These calculated values have been blurred a little, so none is exact

| formula | space group | system | functional | remark | result |
|---|---|---|---|---|---|
| monoclinic HfO2 | - | nearest-neighbour pair of one Ba atom in place of a host Hf atom and Sr occupying one Hf site | approximate HSE06 | the host may rearrange around Ba_Hf(0) | energy released by the reaction Ba_Hf(0) + Sr_Hf(-2) → Ba_Hf–Sr_Hf(-2) 1 eV |
| m-ZrO2 | - | F_O-V_O pair | approximate HSE06 | - | energy released by the reaction F_O(+1) + v_O(+1) → F_O–v_O(+2) -0.15 eV |
| 4H-SiC | P63mc | B atom occupying a Si site paired with Sc replacing a Si atom | approximate HSE06 | - | binding energy (positive if they attract) (between neutral defects) 0.72 eV |
| HfZrO4 | Pc | La occupying one Zr site immediately neighbouring W substituting for Hf, an ordered alloy | approximate HSE06 | some electrons of La_Zr–W_Hf(-4) may be the host's own; some electrons of La_Zr–W_Hf(-5) may be the host's own; La_Zr–W_Hf(-5) may not be converged | ε(-4/-5) referenced to the valence band edge 5.28 eV |
| α-quartz SiO2 | - | complex of arsenic at a silicon site and a fluorine atom at an interstitial site | approximate HSE06 | F_i(+1) can rearrange into a lower defect; F_i can rearrange into a lower defect | pair binding energy for a Fermi level at the valence band's top -0.96 eV |
| beta-Ga2O3 | C2/m | S_O substitution next to Ti on the Ga site | approximate HSE06 | - | depth of the +1/0 level below the CBM 0.17 eV |
| diamond cubic Si | - | nearest-neighbour configuration of a single Te atom replacing Si and Sb substituting for Si | approximate HSE06 | - | binding energy (positive if they attract) (Sb_Si(+1) + Te_Si(0) → Sb_Si–Te_Si(+1)) 0.35 eV |